Estimates for ideal, clean interfaces

Formula  Functional  Remark  Work of separation [J/m²]
W(110) on MoN(10−10) (δ-MoN structure)  surrogate r2SCAN+rVV10  this method has passed no lab check, and failed one on pairs that react  4.11
AlB2-type YSi2 (11-20)/rhombohedral Bi2Se3 (0001) interface  surrogate r2SCAN+rVV10  this method failed a lab check: work of separation  0.6
tetragonal Hf3Si2 (110)/bcc Nb (110) interface  surrogate r2SCAN+rVV10  -  4.18
N-terminated tungsten carbide-type TaN (0001)–Pb (111) interface  surrogate r2SCAN+rVV10  this method has passed no lab check, and failed one on pairs that react  1.61
cubic YZn (100)/CsCl-type LiTl (100) interface  surrogate r2SCAN+rVV10  -  2.48
bcc W (110)/hexagonal WSe2 (0001) interface  surrogate r2SCAN+rVV10  this method failed a lab check: work of separation  1.16
rhombohedral PdCoO2 (01-12)/cubic SrTl (110) interface  surrogate r2SCAN+rVV10  -  2
P63/mmc WB2(10-12) on Im-3m Cs(111)  surrogate r2SCAN+rVV10  -  1.03
Pnma NiSi(001) on Fd-3m MgCu2(100)  surrogate r2SCAN+rVV10  -  3.37
cubic SrHg (100)/fluorite-type PtIn2 (111) interface  surrogate r2SCAN+rVV10  -  1.74
anti-ThCr2Si2-type La2BiO2 (101)/orthorhombic ScSi (010) interface  surrogate r2SCAN+rVV10  -  1.6
orthorhombic ZnGeN2 (100)/triclinic HfZrO4 (101) [baddeleyite (-101)] interface  surrogate r2SCAN+rVV10  -  2.22
TiN(001) on CeO2(111) (fluorite structure)  surrogate r2SCAN+rVV10  this method failed a lab check: a work of adhesion's change between two substrates  1.61
C2/m Ni3Sn4(001) on Pm-3m Ti3AlC(100)  surrogate r2SCAN+rVV10  -  3.3
orthorhombic AuSn4 (001)/WC-type ZrTe (11-20) interface  surrogate r2SCAN+rVV10  -  1.25
CoSi (001)–Cu3Au (111) interface  surrogate r2SCAN+rVV10  this method has passed no lab check, and failed one on pairs that react  2.9